| formula | symmetry | theory | remark | result |
|---|---|---|---|---|
| B2Re2PuO12 | P212121 | ML-DFT-HSE06 | - | low-frequency dielectric constant 5.8 |
| TiN(100)/Rb2PaF7(11-1) | - | ML-r2SCAN+rVV10 with HSE06 band edges | this method failed a lab check | n-type SBH 0.5 eV |
| MnCaCl4 | P2/m | ML-r2SCAN+U+rVV10 | - | ΔEf -2.2 eV atom⁻¹ |
| BiAl2Ba4AsO12 | Pbcn | ML-DFT-r2SCAN | - | high-frequency dielectric constant 3.8 |